Surrogate-model predictions

formula & theory & remark & ideal work of separation [J m-2] \\
\hline
I-42d CdSiAs2(101) on Pm-3m CsBr(100) & ML-r²SCAN+rVV10 & - & 0.36 \\
orthorhombic gallium(001)/trigonal tellurium(10-10) interface & ML-r²SCAN+rVV10 & this method failed a lab check: work of separation & 0.47 \\
tetragonal hafnium dihydride (101)/rhombohedral Ba3As2O8(0001) interface & ML-r²SCAN+rVV10 & this method failed a lab check: work of separation & 0.32 \\
cubic ScPt(110)/orthorhombic CaAg(001) interface & ML-r²SCAN+rVV10 & - & 1.73 \\
orthorhombic IrGe(001)/hexagonal holmium(10-11) interface & ML-r²SCAN+rVV10 & - & 3.82 \\
lead(111) on aluminum fluoride (11−20) (rhombohedral trifluoride structure) & ML-r²SCAN+rVV10 & this method failed a lab check: a work of adhesion's change between two substrates & 0.24 \\
cubic dysprosium dihydride (111)/orthorhombic Nb2B3(010) interface & ML-r²SCAN+rVV10 & - & 2.49 \\
monoclinic molybdenum dioxide (10-1)/cubic LaPt2(111) interface & ML-r²SCAN+rVV10 & - & 3.05 \\